1. Sr2Ca4Al10Fe3 (Cmcm, orthorhombic): ML-r²SCAN ωp 1.9 eV
2. Ba6Ga3Ru4C4 (Cmm2, orthorhombic): ML-r²SCAN estimated band gap 0.0 eV
3. Ba5Hf4S13 (I4/mmm, tetragonal): ML-r²SCAN+rVV10 CBM effective mass 0.3 m_0
4. Mo2Re3O2N8H5 (Cm): ML-r²SCAN+rVV10 CBM effective mass 0.7 m_0
5. K3Si4Ge5 (I4_1/acd, tetragonal), carbon incorporated on the germanium sublattice, growth conditions giving the lowest defect formation energy: ML-r²SCAN with HSE06 band edges (remark: further charges may be stable) E_form (EF at midgap) 2.1 eV
6. Rb2ThCu3F12 (R-3m): ML-r²SCAN mh* 10 m_0
7. KTlCO3 (P-3m1): ML-HSE estimated band gap 4.0 eV
8. ZrNbMoO5 (C2/c, monoclinic): ML-r²SCAN+rVV10 estimated band gap 0.1 eV